At the ML model of the study of adsorption in HSE06+D4 (starting from r2SCAN+rVV10's structures) level, NpKO₃(100) (space group Pm-3m) shows an energy of adsorption of hydrogen from D4-corrected HSE06 of -0.33 eV.

At the ML model of the study of adsorption in HSE06 (starting from r2SCAN's structures) level, GaCrScN₃(0001) (space group P-6m2) shows an E_ads(N) from HSE06 of 1.20 eV.

According to ML-DFT-r2SCAN, the (100) surface of In2Ni6Sn5Bi5Te9Pb3 (space group I4mm) has an adsorption energy E_ads of O at the r2SCAN level of 0.53 eV.

At the ML-DFT-r2SCAN level, the (40-1) surface of La8PdGe2 (space group C2/m) shows an adsorption energy E_ads of S at the r2SCAN level of -3.88 eV.

At the ML-RPBE level, Zn₃Ir₄Ge(114) (space group I4/mmm) shows a ΔE_S (RPBE) of -1.50 eV.

According to ML-RPBE, Al₂V₄N(001) (space group I4/mmm) has a ΔE_N (RPBE) of -1.36 eV.

According to ML-RPBE, FeHo₂MnS₅(101) (space group I4/mcm) has a ΔE_O (RPBE) of 0.03 eV.

At the ML-RPBE level, Fe₂Si₃Te₃(010) (space group Cmmm) shows a ΔE_CO* (RPBE) of -0.23 eV.

According to ML-RPBE, the (201) surface of PdNiGa5 (space group P4/mmm) has a ΔE_H (RPBE) of 0.20 eV.

At the ML-DFT-r2SCAN level, RuNa₄O₄(20-1) (space group C2/m) shows an OOH adsorption energy (r2SCAN) of 2.83 eV.

At the ML model of the study of adsorption in HSE06+D4 (starting from r2SCAN's structures) level, Al₂La₂SrO₇(103) (space group I4/mmm) shows an energy of adsorption of fluorine from D4-corrected HSE06 of -0.30 eV.

According to an ML model of the study of adsorption in HSE06+D4 (starting from r2SCAN+rVV10's structures), CuTb₂KTe₄(100) (space group Cmcm) has an energy of adsorption of sulfur from D4-corrected HSE06 of -0.38 eV.